Approximate values: calculated results with some random noise added.

For the VBM of the film relative to the substrate for F-43m InSb(110) on Pnma YF3(111), the approximate r²SCAN+rVV10 with HSE06 band edges value is about 5.6 eV.
In this work, the CBM of the film relative to the substrate for the GdScO3(001)/KNiF3(110) heterojunction (remark: 4f levels left out) at the approximate r²SCAN+rVV10 with HSE06 band edges level is 1.52 eV.
The approximate r²SCAN+rVV10 number for the energy per unit area to separate the interface into unrelaxed slabs of NbN(100)/monolayer GeS (remark: the sheet didn't stay whole) is about 1.7 J m⁻².
The approximate HSE06 + SOC result for the CBM of the second layer relative to the first layer of a Ge0.25Si0.75/Ge0.78125Si0.21875 heterostructure, coherently strained to (001)-oriented Si0.25Ge0.75 is 0.6 eV.
Approximate r²SCAN+rVV10 with HSE06 band edges CBM of the film relative to the substrate for the Bi2S3(100)/Ga2AsP(100) [zincblende (110)] heterojunction: -1.78 eV.
In the approximate r2SCAN meta-GGA description of Zr migration by the interstitial mechanism in HfO2 (Pca21, polar orthorhombic, charge +4) (remark: r2SCAN's barrier changed by +0.48 eV from the smaller supercell to the larger, so it may not be converged in the cell's size), the E_m along [0 0 1] is 2.39 eV.
If you need the VBM of the film relative to the substrate for the cubic HfO2(110)/cubic C(110) heterojunction, approximate r²SCAN+rVV10 with HSE06 band edges gives about -3.04 eV.
The approximate HSE06 hybrid DFT result for the energy at the Al site in bulk AlAs relative to the main interface site of tin substituted for aluminum or gallium at the interface between AlAs and the GaAs(001) substrate (1.56×10¹⁴/cm²) is -0.06 eV.
According to approximate HSE06 hybrid DFT, the interfacial segregation energy relative to bulk Si0.75Ge0.25 for carbon substituted for germanium or silicon at the interface of Si0.75Ge0.25 grown on Si(110) (1.19×10¹⁴/cm²) (remark: the alloy is an ordered stand-in) equals 0.0 eV.
Approximate HSE06 hybrid DFT | interstitial manganese diffusion in 3C-SiC (2+ charge state, unpaired electrons: 5) | 3D migration energy barrier E_m | about 2.44 eV
The approximate HSE06 hybrid DFT prediction for the pair binding energy (positive = bound) for p-type limit, E_F = E_v of the nitrogen–aluminum complex (NO–AlSi) in alpha-quartz SiO2 (No. 154) (remark: the host may rearrange around Al_Si–N_O(+2)) is about 2.1 eV.
